Learned estimates of DFT results for materials that may not exist

## Mg3Si4O10(OH)2 homobilayer
ML-r2SCAN+rVV10 results
remark: this method failed a lab check
separation work: 0.247 J/m^2

## FeBr2 homobilayer
ML-r2SCAN+rVV10 results
remark: this method failed a lab check
separation work: 0.214 J/m^2

## Mn2Ga2S5 homobilayer
ML-r2SCAN+rVV10 results
remark: this method failed a lab check
separation work: 0.273 J/m^2

## CrFeCl5 homobilayer
ML-r2SCAN+rVV10 results
remark: this method failed a lab check
separation work: 0.202 J/m^2

## As2SO6 homobilayer
ML-r2SCAN+rVV10 results
remark: this method failed a lab check
separation work: 0.315 J/m^2

## VTe2 homobilayer
ML-r2SCAN+rVV10 results
remark: this method failed a lab check
separation work: 0.361 J/m^2

## Y3Te4 homobilayer
ML-r2SCAN+rVV10 results
remark: this method failed a lab check
separation work: 0.286 J/m^2

## CaPS3 homobilayer
ML-r2SCAN+rVV10 results
remark: this method failed a lab check
separation work: 0.203 J/m^2

## BaPS3 homobilayer
ML-r2SCAN+rVV10 results
remark: this method failed a lab check
separation work: 0.238 J/m^2

## bilayer TaGaCl3
ML-r2SCAN+rVV10 results
remark: this method failed a lab check
separation work: 0.228 J/m^2

## bilayer ThNI
ML-r2SCAN+rVV10 results
remark: this method failed a lab check
separation work: 0.277 J/m^2

## VRuTe4 homobilayer
ML-r2SCAN+rVV10 results
remark: this method failed a lab check
separation work: 0.383 J/m^2